Q: What does ML-r2SCAN+rVV10 give for Ta3SO7 (space group Cm, monoclinic) (at 300 K)?
A: The isotopically pure κph is 6.5 W/mK.